Tl2Ru2O7 in C2/m by ML-DFT (r2SCAN) => imaginary dielectric function ε2 (interband only) at 0.75 eV 9.6
Zr3WRh2 in Imma by ML-DFT (r2SCAN) => imaginary dielectric function ε2 (interband only) at 0.75 eV 56
SbTiIr in Cmcm by ML-DFT (r2SCAN) => imaginary dielectric function ε2 (interband only) at 0.75 eV 19.0
La3Pt4Ga7 in C2/m by ML-DFT (r2SCAN) => imaginary dielectric function ε2 (interband only) at 0.75 eV 62
Zr3Sc3In5Cu2Pt7 in R-3m by ML-DFT (r2SCAN) => imaginary dielectric function ε2 (interband only) at 0.75 eV 40.3
Zr2Ta2CuNi2Au4 in Pmmn by ML-DFT (r2SCAN) => imaginary dielectric function ε2 (interband only) at 0.75 eV 40.9
Ba3CuGa in Fmmm by ML-DFT (r2SCAN) => imaginary dielectric function ε2 (interband only) at 0.75 eV 34.1
LaY2Ti in R3m by ML-DFT (r2SCAN) => imaginary dielectric function ε2 (interband only) at 0.75 eV 55
CaCu2GaAl2 in C2/m by ML-DFT (r2SCAN) => imaginary dielectric function ε2 (interband only) at 0.75 eV 38.6
ScMgPtIn3 in Pmma by ML-DFT (r2SCAN) => imaginary dielectric function ε2 (interband only) at 0.75 eV 31.6
BaMg7Sc7Si2Pd8 in P6_3/mmc by ML-DFT (r2SCAN) => imaginary dielectric function ε2 (interband only) at 0.75 eV 53
Sc4Ga3Ir2 in C2/m by ML-DFT (r2SCAN) => imaginary dielectric function ε2 (interband only) at 0.75 eV 39.2